According to ML-r2SCAN with HSE06 band edges, Si replacing Al in monoclinic HoAl3N4 (space group Cm) (growth conditions most conducive to defect formation) (remark: further charges may be stable) has a defect formation energy with E_F halfway between the VBM and CBM of -0.56 eV.
At the ML-r2SCAN+rVV10 with HSE06 band edges level, a film of RuIn3(100) on PbO(100) shows a VBO (film relative to the substrate) of 2.01 eV.
At the ML-r2SCAN, quasi-harmonic to first order level, hexagonal PbLaY3Ge3O13 (space group P6_3) shows a r²SCAN orientation-averaged coefficient of linear thermal expansion at 300 K of 7.9 ppm/K.
At the ML-r²SCAN level, orthorhombic La5CoAg2 (space group Pbam) shows an estimated band gap of 0.00 eV.
At the ML-r²SCAN level, the Th–Sc antisite pair in orthorhombic Sc9ThN10 (space group Cmmm) (charge: 0) shows a ΔE for site exchange of a nearby atom pair of -0.06 eV.
According to ML-r2SCAN+rVV10, Pt(001) deposited on Ti2N(101) (anti-rutile structure) (remark: this method failed a lab check) has a work of separation W_sep of 4.74 J m-2.
According to ML-HSE, a-Al0.63Mg0.33Ta0.04O1.38 (remark: a learned potential made the glass) has an estimated E_g (with band tails) of 5.00 eV.
According to ML-r2SCAN+rVV10, SnGeSe4 (space group I-4) has an isotopically pure average lattice thermal conductivity at 300 K (r2SCAN, BTE) of 2.50 W/(m·K).
At the ML-DFT-LDA level, Ti3Si4 (space group I4/mmm) shows an elastic shear modulus of 102 GPa.
According to ML-r²SCAN, a film of crystalline PtRu on ZrO2, interfacial oxygen 4.5 nm⁻² (remark: a learned potential made the glass) has an unrelaxed W_ad of 2.01 J m-2.
According to ML-r2SCAN+rVV10 with HSE06 band edges, O replacing As in orthorhombic Ba2SrAs4 (space group Fdd2) (remark: further charges may be stable) has a (+1/0) donor level above the valence band of 0.46 eV.
At the ML-r2SCAN+rVV10 level, monolayer MoS2 on Zn(0001) shows a work per unit area to rigidly separate the interface of 0.47 J m-2.
According to ML-r2SCAN with HSE06's shift, a-La0.48Mg0.42Si0.1O1.34 (remark: a learned potential made the glass; this method failed a lab check) has an estimated band gap energy by the Tauc method of 5.27 eV.
According to ML-r2SCAN+rVV10, monoclinic Na4CoO3 (space group Cc) has an effective mass of holes of 21.0 mₑ.
According to ML-HSE, rhombohedral TaMnCo3O7 (space group R3) has an E_form of -1.93 eV atom⁻¹.
According to ML-r2SCAN+rVV10, amorphous Hf80Te13Nb7 oxide (remark: a learned potential made the glass) has an E_form of -3.32 eV atom⁻¹.
At the ML-r2SCAN+U level, rhombohedral Fr2RbV3F12 (space group R-3) shows an effective mass of holes of 26.6 mₑ.
At the ML-HSEsol level, orthorhombic RbTlF2 (space group Pmc2_1) shows an estimated band gap of 3.90 eV.
At the ML-r²SCAN level, a film of largely disordered BeSi on ZrO2 (remark: a learned potential made the glass) shows an unrelaxed W_ad of 2.76 J m-2.
According to ML-r²SCAN, Dy(OH)2Br (space group P21/m) (remark: 4f levels left out) has an estimated band gap of 4.50 eV.
According to ML-r²SCAN, the (11-20) surface of hexagonal TiNbSn2 (space group P6_3/mmc) has an electron work function of 4.28 eV.
At the ML model of the study of adsorption in HSE06 (starting from r2SCAN's structures) level, the (1 0 0) surface of orthorhombic KYP2Se6 (space group P2_12_12_1) shows a sulfur adsorption energy calculated with the HSE06 hybrid functional of 0.52 eV.
According to an ML model of a dielectric-dependent hybrid+SOC, β-AlIn0.5Ga0.5O3/β-Al0.75In0.5Ga0.75O3 on β-Al0.25Ga1.75O3(010) (remark: this method failed a lab check) has a VBO (first layer relative to the second layer) of -0.09 eV.
At the ML-r2SCAN+rVV10 with HSE06 band edges level, the ZrGeTe/1L-SnS contact (remark: this method failed a lab check) shows an n-SBH of 1.69 eV.